* rhombohedral Sc8O3C5 (R-3m, No. 166): ML-DFT-r2SCAN C12 90 GPa